{"formula": "beta-hafnium nitride iodide", "case": "evaluated at temperature T = 300 K", "xc": "ML-r2SCAN+rVV10", "lattice thermal conductivity in 100 nm grains [W/(m K)]": 7.7}
{"formula": "Cd(NH2)Cl", "sg": "Pmma, #51", "case": "evaluated at temperature T = 300 K", "xc": "ML-r2SCAN+rVV10", "lattice thermal conductivity in 100 nm grains [W/(m K)]": 1.61}
{"formula": "Ca2In2S5", "sg": "P-3m1, #164", "case": "evaluated at temperature T = 300 K", "xc": "ML-r2SCAN+rVV10", "lattice thermal conductivity in 100 nm grains [W/(m K)]": 5.0}
{"formula": "Li2AlSi3O8(OH)", "sg": "P-1, #2", "case": "evaluated at temperature T = 300 K", "xc": "ML-r²SCAN", "lattice thermal conductivity in 100 nm grains [W/(m K)]": 2.87}
{"formula": "magnesium germanide", "sg": "Fm-3m, #225", "case": "evaluated at temperature T = 300 K", "xc": "ML-r²SCAN", "lattice thermal conductivity in 100 nm grains [W/(m K)]": 7.0}
{"formula": "RhBiS", "sg": "P21/c", "case": "at 300 K", "xc": "ML-r²SCAN", "lattice thermal conductivity in 100 nm grains [W/(m K)]": 6.1}
{"formula": "RbGdMgSe3", "sg": "Cmcm, #63", "case": "evaluated at temperature T = 300 K", "xc": "ML-r2SCAN+rVV10", "lattice thermal conductivity in 100 nm grains [W/(m K)]": 1.21}
{"formula": "chalcopyrite CuBTe2", "case": "evaluated at temperature T = 300 K", "xc": "ML-r²SCAN", "lattice thermal conductivity in 100 nm grains [W/(m K)]": 5.4}